Estimates, from a fitted model

Columns: ML-estimated Debye temperature θ_D [kelvin]; ML-estimated formation energy [eV atom⁻¹]; ML-estimated isotropic shear modulus [GPa]; ML-estimated polycrystalline bulk modulus [GPa]; ML-estimated Young's modulus [GPa]
Ag3NbSe4 | 160, -0.45, 11.4, 23.1, 29.0
Cs0.75K0.25O2 | 150, -0.97, 6.6, 19.1, 17.9
LaGe2Rh2 | 310, -0.92, 63, 115, 164
Al2HoN3O12 | 410, -1.56, 27.8, 55, 71
Yb0.94Fe4Sb11.47As0.6 | 290, -0.20, 53, 90, 129
W0.8Nb0.2 | 360, -0.06, 136, 284, 352
Li2BNi | 450, -0.21, 31.7, 62, 80
Ba2Se8YZn4 | 230, -1.46, 24.1, 44.9, 62
K2Mn2O3 | 360, -1.85, 25.9, 59, 66
Er2Re2Si2C [C2/m] | 320, -0.66, 81, 174, 209
LaCu5TeO4 | 270, -1.29, 28.9, 80, 75
Fe0.21GaCrCo1.79 | 400, -0.17, 74, 190, 197
CrNbTa | 340, -0.05, 69, 222, 191
Ge4Pd4Pt3 | 240, -0.52, 44.9, 172, 125
GdRuSi3 | 380, -0.70, 64, 125, 161
V0.093Zr0.837Se2 | 210, -1.36, 20.8, 37.5, 52
GeSnV | 340, -0.13, 69, 101, 166
BaZnY0.03Fe3.97O8 | 400, -1.97, 41.1, 110, 110
Nb0.56Ti0.44B2 [P6/mmm] | 990, -0.93, 245, 267, 581
Ga4PSm | 290, -0.55, 40.6, 76, 102
AlSTm | 340, -1.49, 52, 89, 129
LaCu0.97Sb1.2Bi0.8 | 220, -0.76, 29.8, 69, 80
CuEuGdTe3 [Cmcm] | 180, -1.36, 20.9, 38.2, 53
AlBaF4NiP | 370, -2.93, 38.2, 66, 95